compound & space group & theory & predicted band gap [eV] \\
\hline
monoclinic B$_2$CsNaSe$_2$Te$_2$ & P2$_1$/m, No. 11 & ML-r2SCAN+rVV10 & 1.90 \\
orthorhombic RuTi$_2$Zr & Immm, No. 71 & ML-GGA-PBEsol & 0.00 \\
Ca3La6Al9ZnRh2 & P-43m & ML-r²SCAN & 0.00 \\
Mg27In4Sn8Pt9 & P-1 & ML-r²SCAN & 0.00 \\